Approximate values from a learned model for materials that may not exist (not first-principles results).

We ran ML-DFT (r2SCAN) on the (3 1 0) facet of Ca$_{3}$SnO in Pm$\bar{3}$m, #221 and found that its surface energy γ is 1.06 J m-2.